1. intermetallic Sc$_{2}$ZnIn$_{3}$ (Fmmm): ML-DFT-r2SCAN spectral width of the hyperbolic regime 0.000 eV
2. HfMgTi2Nb8 (P4mm): ML-DFT-r2SCAN elastic tensor component C$_{33}$ 178 GPa
3. Mg$_{2}$AsN$_{3}$ (Cmc2$_{1}$): ML-DFT-r2SCAN maximum thickness-mode electromechanical coupling coefficient k_t² 13.98 %
4. barium lanthanum silver sulfide BaLaAgS$_{3}$ (Cmcm): ML-r2SCAN+rVV10 calculated density 5.12 g/cm^3
5. calcium iridium palladium germanide Ca$_{2}$IrPd$_{3}$Ge$_{4}$ (P-4m2): ML-DFT-r2SCAN elastic tensor component C$_{12}$ 75 GPa
6. intermetallic Y$_{2}$MgRh$_{3}$ (P-3m1): ML-DFT-r2SCAN Pugh's ratio B/G 2.47
7. Ge3Ru3Cd (P6/mmm): ML-DFT-r2SCAN energy of the lowest non-ferromagnetic order relative to the ferromagnetic state -1 meV per magnetic atom
8. ZnGe(BS$_{3}$)$_{2}$ (R-3): ML-r2SCAN+U shifted to the HSE06 gap α$_{direct}$ at λ = 589 nm 3.0 per μm